Learned estimates of DFT results for known or invented materials:

At the ML-r²SCAN+rVV10 level, Al(100) grown on PtGe$_{2}$(101) shows a contact potential difference (CPD) of -0.32 eV.